At the ML-r2SCAN with HSE06 band edges level, the MnCoSi/AlN(0001) interface (remark: this method failed a lab check) shows an electron barrier of 2.45 eV. According to ML-DFT (r2SCAN), KCu<sub>2</sub>(SO<sub>4</sub>)<sub>2</sub>(OH)<sub>2</sub> (space group C2/m, No. 12) has a bulk modulus of 41.5 GPa. At the ML-DFT (r2SCAN) level, Sr<sub>3</sub>LaO<sub>4</sub> (space group I4/mmm, No. 139) shows a formation energy of -2.96 eV/atom. According to ML-DFT (r2SCAN), the Zr<sub>2</sub>Si/AlGaAs<sub>2</sub>(001) interface has an interface energy of 0.25 J/m². At the ML-HSE06 with spin–orbit coupling level, the Ge/AlSb<sub>0.4375</sub>P<sub>0.5625</sub> heterojunction grown on InAs<sub>0.8125</sub>Sb<sub>0.1875</sub>(001) (remark: this method failed a lab check) shows an electron barrier from the first layer into the second of 0.57 eV. At the ML-r2SCAN on a learned potential's paths level, Cu migration by the vacancy mechanism in CaLaCuTe2S (space group Cmcm) (charge: 1, path: the easiest) shows a migration barrier of 0.70 eV. According to ML-DFT (r2SCAN), a neutral vacancy on the Se sublattice (VSe) in PtGaSe<sub>2</sub> (space group I-42d, No. 122) (Se-rich limit) has a formation energy of 1.83 eV. According to ML-HSE06 with spin–orbit coupling, Al0.1875Ga0.8125As/In0.1875Al0.125Ga0.6875As0.8125P0.1875 on In0.375Al0.625As(001) (remark: this method failed a lab check) has a hole barrier from the first layer into the second of 0.06 eV.